A fitted model's guesses for materials that may not exist (not calculations).

Formula & Symmetry & Case & Method & Remark & Result \\
\hline
GaGe2 & Cmc2_1, orthorhombic & - & ML-DFT (r2SCAN) & - & formation energy 0.03 eV/atom \\
amorphous Mo68Ta25Lu7 oxide & - & - & ML-r2SCAN+rVV10 & a learned potential made the glass & Young's modulus 50.3 GPa \\
Pt2FeGa & P4/mmm, tetragonal & - & ML-DFT (r2SCAN) & - & plasma frequency 4.20 eV \\
single-layer ZrSe2 contacted by Ta2Se & - & - & ML-r2SCAN+rVV10 with HSE06 band edges & this method failed a lab check & electron barrier 0.21 eV \\
Zn3P2 (001)/LiF (100) heterointerface & - & - & ML-r2SCAN+rVV10 with HSE06 band edges & - & valence offset (film less substrate) 6.42 eV \\
Zr in Ti at 700 K & - & - & ML-DFT (r2SCAN) & - & free energy of segregation to grain boundaries -0.16 eV \\
Ag5CuB10O18 & P21 & - & ML-hybrid DFT (HSE06) & - & electronic permittivity 3.14 \\
Hg9Cr2Ge4F24(-111) slab & P-1, triclinic & - & ML-r2SCAN+D4 & - & work function 4.66 eV \\
BaCrN3 & Cmcm, orthorhombic & - & ML-DFT (r2SCAN) & - & bulk modulus 89 GPa \\
Li2BaO2(112) slab & Ibca, orthorhombic & - & ML-DFT (r2SCAN) & - & surface energy 0.66 J/m2 \\
monoclinic ZrO2 (110) with an AlTi4N3 (0001) overlayer & - & - & ML-r2SCAN+rVV10 & this method failed a lab check & work of separation 2.21 J/m² \\
Y2Pd3Zn2 & Immm, orthorhombic & - & ML-DFT (r2SCAN) & - & estimated band gap 0.00 eV \\
single-layer WSSe (Se side down) contacted by Mg (0001) & - & - & ML-r2SCAN+rVV10 with HSE06 band edges & this method failed a lab check & electron barrier 0.66 eV \\
body-centered cubic W (110) with a Rb2CaH4 (001) overlayer & - & - & ML-r2SCAN+rVV10 & this method failed a lab check & work of separation 1.12 J/m² \\
Fm-3m Al(100) on C2/c Y2SiO5(20-1) & - & - & ML-r2SCAN+rVV10 & this method failed a lab check & work of separation 0.98 J/m² \\
In0.125Al0.5625Ga0.3125N/Ga0.6875Al0.3125N on AlN(0001) & - & - & ML-HSE06+SOC & this method failed a lab check & hole barrier from the first layer into the second 0.05 eV \\
Fr2KMoF6 & Fm-3m & (210) surface & ML-r2SCAN+U & - & ionization potential 3.37 eV \\
single-layer SnS contacted by Zn (0001) & - & - & ML-r2SCAN+rVV10 & - & unrelaxed work of separation 0.54 J/m² \\
MgSiN2 (magnesium silicon nitride) & Pna2_1, orthorhombic & vacancy-mediated Mg self-diffusion, ion charge: 2, path: the easiest & ML-r2SCAN on a learned potential's paths & - & migration barrier 0.63 eV \\
AlTlCuWCl10 & P-1, triclinic & - & ML-r2SCAN+rVV10 & - & mean lattice thermal conductivity with one isotope of each element at 300 K by the Boltzmann equation in r2SCAN 0.44 W/(m K) \\
single-layer ZrNCl contacted by Cd (0001) & - & - & ML-r2SCAN+rVV10 & - & unrelaxed work of separation 0.36 J/m² \\
Y2SiO5 (20-1) with a Nb (100) overlayer & - & - & ML-r2SCAN+rVV10 with HSE06 band edges & this method failed a lab check & electron barrier 1.65 eV \\
Zn3HgS4 & R3m, rhombohedral & - & ML-r2SCANh & - & static dielectric constant 10.2 \\
LaYGa4AgPd3 & P-4m2 & - & ML-DFT (r2SCAN) & - & shear modulus 27.4 GPa \\
Ba2Sn5Rh2S7 & R-3, rhombohedral & - & ML-r2SCAN+rVV10 & - & bulk modulus 63 GPa \\
Ca3Cu4Ni2Ge3Te6O6 & Cm, monoclinic & - & ML-DFT (r2SCAN) & - & shear modulus 24.3 GPa \\
Ba2SnO4 & P2/c & - & ML-DFT (r2SCAN) & - & formation energy -2.56 eV/atom \\
GaAs (100) with a PbSb2O6 (10-12) overlayer, fit 4 & - & - & ML-r2SCAN+rVV10 & this method failed a lab check & work of separation 1.32 J/m² \\
Ga4Sb3As & P-43m, cubic & Te_Sb center, in the growth that favours it most & ML-r2SCAN+rVV10 with HSE06 band edges & further charges may be stable & formation energy with Fermi level in mid gap 0.26 eV \\
Sr2Ti7O16 & R-3, rhombohedral & at 300 K & ML-DFT (r2SCAN) & - & isotopically pure lattice thermal conductivity 2.59 W/(m K) \\
Lu3InN(210) slab & Pm-3m, cubic & - & ML-DFT (r2SCAN) & - & work function 3.39 eV \\
β-In0.25Ga1.75O3/β-Al1.5Ga0.5O3 on β-Al0.5In0.5GaO3(−201) & - & - & an ML model of a dielectric-dependent hybrid+SOC & this method failed a lab check & electron barrier from the first layer into the second 1.12 eV \\